Estimates for ideal, clean interfaces

CaHI(001) on top of MgGeAs$_2$(100); surrogate r2SCAN+rVV10; ideal work of separation (W$_{sep}$) 0.17 J/m^2
In(101) on top of Ba$_2$ZrS$_4$(001); surrogate r2SCAN+rVV10 (remark: this method failed a lab check: work of separation); ideal work of separation (W$_{sep}$) 0.61 J/m^2
YB$_4$(001) on top of Mo(100); surrogate r2SCAN+rVV10; ideal work of separation (W$_{sep}$) 5.39 J/m^2
Li$_2$Te(111) on top of CaMg$_2$Sb$_2$(0001); surrogate r2SCAN+rVV10; ideal work of separation (W$_{sep}$) 0.93 J/m^2
NaAlF$_4$(010) on top of WO$_3$(001); surrogate r2SCAN+rVV10; ideal work of separation (W$_{sep}$) 0.22 J/m^2
PdAs$_2$(100) on top of ScSb(100); surrogate r2SCAN+rVV10; ideal work of separation (W$_{sep}$) 1.33 J/m^2
HfC(100) on top of Tb(10$\bar{1}$1); surrogate r2SCAN+rVV10; ideal work of separation (W$_{sep}$) 2.51 J/m^2
Pm-3m TbZn(110) on R-3m RbHoS2(10-14); surrogate r2SCAN+rVV10 (remark: this method failed a lab check: work of separation); ideal work of separation (W$_{sep}$) 1.29 J/m^2
Co$_2$MnSi(211) on top of ScPd$_3$(100); surrogate r2SCAN+rVV10; ideal work of separation (W$_{sep}$) 3.76 J/m^2
Pd(110) on top of ScSi(010); surrogate r2SCAN+rVV10; ideal work of separation (W$_{sep}$) 4.81 J/m^2
ZrSi$_2$(010) on top of TiAl$_3$(112); surrogate r2SCAN+rVV10; ideal work of separation (W$_{sep}$) 3.54 J/m^2
SrNb$_4$O$_6$(001) on top of ZrGe$_2$(001); surrogate r2SCAN+rVV10; ideal work of separation (W$_{sep}$) 1.16 J/m^2